Surrogate-model predictions

Within ML-predicted r2SCAN+rVV10, Fm-3m Co(111) on Pnma SrV2O6(100) (remark: this method failed a lab check: work of separation) is found to have a work of separation of 0.65 J/m².
Zn(0001) [P6_3/mmc] deposited on GeO2(10-10) [P3_121] was studied in ML-predicted r2SCAN+rVV10 (remark: this method failed a lab check: work of separation), where its work of separation equals 1.79 J/m².
Within ML-predicted r2SCAN+rVV10, Pt2Si(100) [I4/mmm] deposited on Sr2Nb2O7(010) [Cmc2_1] (remark: this method failed a lab check: work of separation) is found to have a work of separation of 0.97 J/m².
Within ML-predicted r2SCAN+rVV10, W2B(101) [I4/mcm] deposited on TbMg(110) [Pm-3m] is found to have a work of separation of 3.36 J/m².
Co2AlSi2(01-11) [P-3m1] deposited on TiSe2(0001) [P-3m1] was studied in ML-predicted r2SCAN+rVV10, where its work of separation equals 0.77 J/m².
Within ML-predicted r2SCAN+rVV10, Pm-3m Ti3InN(100) on Fd-3m ZnFe2O4(100) (remark: this method failed a lab check: work of separation) is found to have a work of separation of 4.12 J/m².
CaSO4(010) [Cmcm] deposited on Cs2P3(001) [Fmmm] was studied in ML-predicted r2SCAN+rVV10, where its work of separation equals 0.31 J/m².
Sr(001) on C(0001) (graphite structure) was studied in ML-predicted r2SCAN+rVV10 (remark: this method failed its lab check), where its work of separation equals 0.68 J/m².
P4/mmm MnPt(101) on R-3m RbLaS2(10-14) was studied in ML-predicted r2SCAN+rVV10 (remark: this method failed a lab check: work of separation), where its work of separation equals 1.09 J/m².
R-3c Fe2O3(10-11) on R-3c GaF3(01-12) was studied in ML-predicted r2SCAN+rVV10, where its work of separation equals 0.86 J/m².
Within ML-predicted r2SCAN+rVV10, Fm-3m VH2(111) on P63/mcm Sc5Si3(0001) is found to have a work of separation of 2.2 J/m².
Ta(110) on MoC(10−11) (tungsten carbide structure) was studied in ML-predicted r2SCAN+rVV10 (remark: this method has passed no lab check, and failed one on pairs that react), where its work of separation equals 5.15 J/m².
Within ML-predicted r2SCAN+rVV10, Cr3C2(001) [Pnma] deposited on MgB4(001) [Pnma] (remark: this method failed a lab check: work of separation) is found to have a work of separation of 4.85 J/m².
Cmcm HfSi2(001) on R-3m Bi2Te2Se(0001) was studied in ML-predicted r2SCAN+rVV10 (remark: this method failed a lab check: work of separation), where its work of separation equals 0.55 J/m².
P63/mmc ZrNi3(10-10) on P42/mnm CrO2(101) was studied in ML-predicted r2SCAN+rVV10, where its work of separation equals 3.5 J/m².
Within ML-predicted r2SCAN+rVV10, ZrH2(101) [I4/mmm] deposited on GeTe(100) [Fm-3m] (remark: this method failed a lab check: work of separation) is found to have a work of separation of 1.36 J/m².
Within ML-predicted r2SCAN+rVV10, I4/mcm Fe2B(101) on I-42m Cu2HgGeS4(110) (remark: this method failed a lab check: work of separation) is found to have a work of separation of 1.7 J/m².
a CuZn(110) coating on B-terminated AlB2(0001) was studied in ML-predicted r2SCAN+rVV10 (remark: this method has passed no lab check, and failed one on pairs that react), where its work of separation equals 2.82 J/m².
Within ML-predicted r2SCAN+rVV10, CdS(110) [F-43m] deposited on TiPtGe(100) [F-43m] is found to have a work of separation of 1.37 J/m².
Within ML-predicted r2SCAN+rVV10, Cr5B3(001) [I4/mcm] deposited on K(111) [Im-3m] is found to have a work of separation of 1.49 J/m².
Within ML-predicted r2SCAN+rVV10, Nb3Sn(100) [Pm-3n] deposited on ZrGe2(001) [Cmcm] is found to have a work of separation of 3.18 J/m².
Within ML-predicted r2SCAN+rVV10, P6222 TaGe2(0001) on Fm-3m Al(111) is found to have a work of separation of 2.89 J/m².
Cd(10-10) [P6_3/mmc] deposited on Nb3Te4(10-10) [P6_3/m] was studied in ML-predicted r2SCAN+rVV10, where its work of separation equals 1.05 J/m².
Within ML-predicted r2SCAN+rVV10, Pm-3m LaPb3(110) on Pnma ZrGe(001) is found to have a work of separation of 1.57 J/m².